Approximate values from a learned model for real and hypothetical materials.

[ML-r2SCAN] MgZn on amorphous SiO2 (remark: a learned potential made the glass; this method failed a lab check): effective work function = 3.47 eV